* MoBe31C16 in I-43m: ML-r²SCAN, quasi-harmonic to first order average linear CTE at 300 K (r2SCAN) 7.2 ×10⁻⁶ K⁻¹
* Ca₅V₃O₁₂F in P6₃/m: ML-DFT-HSE06 ion-clamped dielectric constant 3.16
* NiAl(110) on Ca-ended CaTiO3(010) (orthorhombic perovskite structure): ML-r²SCAN+rVV10 with HSE06 band edges Schottky barrier to the conduction band 0.49 eV
* LiBa₂GaO₄ in P3₂21, neutral Ga vacancy, μ_Ga at the Ga-rich limit: ML-DFT-r2SCAN E_form 7.81 eV
* film of Ir(111) on ζ-Fe2N-type V₂C(111): ML-r²SCAN+rVV10 (remark: this method failed a lab check) W_sep 4.52 J m⁻²
* In3SbO3 in C2/m: ML-GW (G0W0@r²SCAN) estimated band gap E_g 0.42 eV
* CaCu₉In₂ in P1̄, (111) facet: ML-DFT-r2SCAN surface formation energy 1.26 J m⁻²
* amorphous Zr49La36Si15 oxide: ML-r²SCAN+rVV10 (remark: a learned potential made the glass) Young's modulus E 102 GPa
* LiBaSb in Pnma: ML-r²SCAN+rVV10 estimated band gap E_g 0.94 eV
* Cr₄Zr₃O₁₂ in P1̄, O vacancy migration, ion charge: -2, path: the easiest: ML-HSE06 on a learned potential's paths diffusion energy barrier 0.86 eV
* tetragonal La₂Pd₂O₅(100)/orthorhombic Bi₂SiO₅(100) stack: ML-r²SCAN+rVV10 with HSE06 band edges VBO (film − the substrate) 1.04 eV
* Hg₂Mg₂ZnTe₅ in I4̄m2, (100) facet, from the bulk band edges: ML-DFT-HSE06 ionisation energy 5.59 eV
* Ba₂LaGaTe₅ in P1̄: ML-r²SCAN and r²SCAN+rVV10 ε_s 14.2
* tetragonal Ta₂Ni(101) on a half-Heusler LiZnP(110) substrate: ML-r²SCAN+rVV10 with HSE06 band edges (remark: this method failed a lab check) Schottky barrier to the conduction band 0.79 eV
* Sc₂SbS₇ in C2: ML-r²SCAN+rVV10 effective mass of a hole (m*_h) 2.13 m_e
* Pnma Ca2Sn(001) on P63/mmc MoTe2(0001): ML-r²SCAN+rVV10 (remark: this method failed a lab check) W_sep 0.56 J m⁻²
* BaCHF₂ in P3̄, (0001) facet: ML-r²SCAN+rVV10 ionisation energy 4.63 eV
* Zr3Ga2 on SiGe(110): ML-DFT-r2SCAN interface energy -0.06 J m⁻²
* NaSbS₂ in C2/c, (113̄) facet, from the bulk band edges: ML-DFT-HSE06 ionisation energy 4.73 eV
* AlBN2 in P21: ML-evGW0 estimated band gap E_g 5.29 eV
* GaFeO₃ in F4̄3m: ML-r²SCAN+U α_V/3 at 300 K 5.0 ×10⁻⁶ K⁻¹
* ZrCu₅ in contact with AlGaN₂(0001̄): ML-r²SCAN with HSE06 band edges (remark: this method failed a lab check) Schottky barrier to the conduction band 1.95 eV
* bilayer InTeBr: ML-r²SCAN+rVV10 (remark: this method failed a lab check) work of separation W_sep 0.203 J m⁻²
* ZnGa₁₀O₁₆ in R3m: ML-DFT-r2SCAN effective mass of a hole (m*_h) 5.0 m_e